Formula & Space group & Method & Optical dielectric constant \\
\hline
K2PdS2 & Immm & ML-DFT-HSE06 & 4.80 \\
AgSc(SeO₄)₂ & C2/m & ML-DFT-HSE06 & 2.97 \\
SrGe(PO4)2 & P-1 & ML-DFT-r2SCAN & 2.83 \\
MgHf4N6 & C2/m & ML-DFT-HSE06 & 7.33 \\
LiCrSnS4 & P4/mbm & ML-DFT-HSE06 & 6.41 \\
Ba₂NBr & R3̄m & ML-r2SCAN and r2SCAN+rVV10 & 4.98 \\
BaZnSnS4 & Ama2 & ML-DFT-r2SCAN & 4.85 \\
Ge₅Be₁₁ & P1 & ML-DFT-r2SCAN & 15.9 \\
GePtF₆ & C2/m & ML-DFT-HSE06 & 2.48 \\
Be₂Zn₄Si₃Sn₃As₁₂ & Pnnm & ML-DFT-r2SCAN & 12.1 \\
Sc₂Ta₆InN₁₃ (scandium tantalum indium nitride) & P1̄ & ML-DFT-HSE06 & 9.1 \\
MgPtAu₂O₄ (magnesium platinum gold oxide) & P2/m & ML-r2SCANh & 8.5 \\
As₂Si₂S & P1 & ML-r2SCAN and r2SCAN+rVV10 & 9.0 \\
C₆H₄BO₂Cl & C2/c & ML-DFT-r2SCAN & 2.83 \\
MgGeN₂ & I4̄2d & ML-DFT-HSE06 & 4.55 \\
UGeO₄ & I4₁/amd & ML-r2SCAN+U and HSE06 & 4.14 \\